| crystal | space group | system | functional | remark | VBM depth below vacuum [eV] |
|---|---|---|---|---|---|
| trigonal Ce$_2$Zn$_5$In$_3$Ag$_5$F$_{30}$ | No. 163 | (0001) face, from the bulk band edges | ML-hybrid DFT (HSE06) | - | 6.39 |
| KZn7Pd7VF48(001) surface | P1, No. 1 | from the bulk band edges | ML-hybrid DFT (HSE06) | - | 10.83 |
| monoclinic Ca$_2$Ni(OH)$_6$ | No. 14 | (1 0 -3) face, from the bulk band edges | ML-hybrid DFT (HSE06) | - | 5.58 |
| triclinic Ra$_2$As$_2$O$_7$ | No. 2 | (0 1 0) face, from the bulk band edges | ML-hybrid DFT (HSE06) | - | 7.80 |
| monoclinic Tb$_3$Si$_2$O$_8$I | No. 15 | (1 1 0) face, from the bulk band edges | ML-hybrid DFT (HSE06) | 4f levels left out | 7.24 |
| LiSrCuF6 | P312 | (0001) surface, from the bulk band edges | ML-hybrid DFT (HSE06) | - | 10.37 |
| BaV2O6 | C2/m | (001) surface, from the bulk band edges | ML-hybrid DFT (HSE06) | - | 7.06 |
| tetragonal Ba$_4$B$_4$RhO$_{12}$ | No. 108 | (1 1 4) face, from the bulk band edges | ML-hybrid DFT (HSE06) | - | 5.79 |
| B6Sb | R-3m | (10-17) surface, from the bulk band edges | ML-r2SCAN+rVV10 | - | 6.02 |
| tetragonal BaY$_2$ZnS$_5$ | No. 140 | (1 0 1) face, from the bulk band edges | ML-hybrid DFT (HSE06) | - | 6.10 |
| Sr3LaP3 | P213 | (100) surface, from the bulk band edges | ML-r2SCAN+rVV10 | - | 3.52 |
| SrLaAuSe3 | P-3m1 | (10-11) surface, from the bulk band edges | ML-hybrid DFT (HSE06) | - | 5.45 |
| monoclinic BaSiO$_3$ | No. 14 | (1 0 -2) face, from the bulk band edges | ML-hybrid DFT (HSE06) | - | 5.93 |
| tetragonal Sr$_2$MnGa$_2$O$_7$ | No. 129 | (0 0 1) face, from the bulk band edges | ML-hybrid DFT (HSE06) | - | 4.94 |
| BaSi2O2P2 | Pbcn | (110) surface, from the bulk band edges | ML-hybrid DFT (HSE06) | - | 5.49 |
| trigonal KZnGaF$_6$ | No. 149 | (11-20) face, from the bulk band edges | ML-hybrid DFT (HSE06) | - | 10.29 |